formula; space group; theory; predicted least direct gap with spin-orbit coupling [eV]
orthorhombic Ba2Y7AlSn2Se18; Cmc2_1; ML-HSE06; 1.9